Machine-learning estimates, not calculations

crystal & symmetry & case & functional & binding energy ((Al_Si-Al_Si)²⁻ formed from Al_Si⁻ + Al_Si⁻, positive if bound) [eV] \\
\hline
4H-silicon carbide & #186 & Al atom occupying a Si lattice site next to an Al atom occupying a Si lattice site & ML-HSE06 & -0.52 \\